A fitted model's guesses for materials that may not exist

With ML-r2SCAN+rVV10, we obtain for Cs4Si4SnMo2Pb8 [Pm] a vibrational free energy (50 K) of 19.0 meV/atom.
Calculations on BCu7Pd7Pt [P-3m1, trigonal] with ML-r2SCAN yield a vibrational free energy (50 K) of 31.4 meV/atom.
Calculations on HfS5Sr2Zn [Cmc21, orthorhombic] with ML-r2SCAN+rVV10 yield a vibrational free energy (50 K) of 33.7 meV/atom.
Calculations on Ag2Nd2TiS6 [P-31m] with ML-r2SCAN yield a vibrational free energy (50 K) of 30.5 meV/atom.
Calculations on NaErSe2 [R-3m] with ML-r2SCAN yield a vibrational free energy (50 K) of 23.5 meV/atom.
Calculations on LaIrSe3 [Pnma] with ML-r2SCAN+rVV10 yield a vibrational free energy (50 K) of 27.1 meV/atom.
Calculations on Ta4TiFeNi4B7 [Fm-3m] with ML-r2SCAN yield a vibrational free energy (50 K) of 65.9 meV/atom.
Calculations on Ag2As2NaS12SbZn3 [P-1, triclinic] with ML-r2SCAN yield a vibrational free energy (50 K) of 35.1 meV/atom.